Within ML-r²SCAN, Heusler Co$_2$SiTi is found to have a mean linear CTE at 300 K of 8 ppm/°C.